Within ML-r2SCAN with HSE06 band edges, a Be4B contact on GaSb(110) (remark: this method failed a lab check) is found to have a Schottky barrier height for electrons of 0.15 eV.

a Pt3Sn contact on Si(110), with segregated Ba was studied in ML-r2SCAN with HSE06 band edges (remark: this method failed a lab check), where its Schottky barrier height for electrons equals 0.61 eV.

a Sc3RuC4 contact on InGaAs2(001) was studied in ML-r2SCAN with HSE06 band edges (remark: this method failed a lab check), where its Schottky barrier height for electrons equals -0.31 eV.

a NbRh contact on AlGaSb2(001) was studied in ML-r2SCAN with HSE06 band edges (remark: this method failed a lab check), where its Schottky barrier height for electrons equals 0.52 eV.

Within ML-r2SCAN with HSE06 band edges, a Hf5Ga3 contact on BeTe(110) (remark: this method failed a lab check) is found to have a Schottky barrier height for electrons of 1.41 eV.

TiCu2Al on c-BN(001) was studied in ML-r2SCAN with HSE06 band edges (remark: this method failed a lab check), where its Schottky barrier height for electrons equals 3.09 eV.

Within ML-r2SCAN with HSE06 band edges, a Eu contact on AlN(0001) (remark: this method failed a lab check) is found to have a Schottky barrier height for electrons of 1.76 eV.

a La2Ni3 contact on 3C-SiC(100) was studied in ML-r2SCAN with HSE06 band edges (remark: this method failed a lab check), where its Schottky barrier height for electrons equals 0.53 eV.

Within ML-r2SCAN with HSE06 band edges, a NbGa3 contact on ZnTe(001) (remark: this method failed a lab check) is found to have a Schottky barrier height for electrons of 1.08 eV.

a Ni2P contact on ZnO(0001) was studied in ML-r2SCAN with HSE06 band edges (remark: this method failed a lab check), where its Schottky barrier height for electrons equals 0.26 eV.

Within ML-r2SCAN with HSE06 band edges, an YSe contact on Si(100), with segregated Zn (remark: this method failed a lab check) is found to have a Schottky barrier height for electrons of 0.47 eV.

a SrVO3 contact on diamond(100) was studied in ML-r2SCAN with HSE06 band edges (remark: this method failed a lab check), where its Schottky barrier height for electrons equals 3.91 eV.

a La2Ni3 contact on GaSb(110) was studied in ML-r2SCAN with HSE06 band edges (remark: this method failed a lab check), where its Schottky barrier height for electrons equals 0.30 eV.

Within ML-r2SCAN with HSE06 band edges, a PtSn4 contact on AlN(000-1) (remark: this method failed a lab check) is found to have a Schottky barrier height for electrons of 2.94 eV.

Sb on O-terminated diamond(111) was studied in ML-r2SCAN with HSE06 band edges (remark: this method failed a lab check), where its Schottky barrier height for electrons equals 4.07 eV.

a TaRh3 contact on β-Ga2O3(100) was studied in ML-r2SCAN with HSE06 band edges (remark: this method failed a lab check), where its Schottky barrier height for electrons equals 0.60 eV.